* BaPt2O5 in P-6m2: ML-r²SCAN largest shear d 4 pC/N